Values estimated by a neural network for possibly hypothetical materials.

When O on Se's site in GeAsSe (space group C2/m) (in the growth that favours it most) is calculated with ML-r2SCAN+rVV10 with HSE06 band edges (remark: further charges may be stable), the E_form (EF at midgap) is 0.96 eV. We ran ML-r2SCAN with HSE06 band edges on a missing magnesium atom in Rb4Sr2Mg4Sn3Pb (space group P2_1) (in the growth that favours it most) (remark: further charges may be stable) and found that its E_form (EF at midgap) is 0.89 eV. We ran an ML model of the study of a defect (r2SCAN, against HSE06's band edges) on sulfur-site oxygen in AgZn3GaS5 (space group P1) (remark: further charges may be stable) and found that its defect formation energy at mid-gap under the most favorable growth conditions is 0.78 eV. We ran ML-r2SCAN+rVV10 with HSE06 band edges on selenium-site fluorine in Li3VSe2S2 (space group Cmm2) (in the growth that favours it most) (remark: further charges may be stable) and found that its E_form (EF at midgap) is 1.50 eV.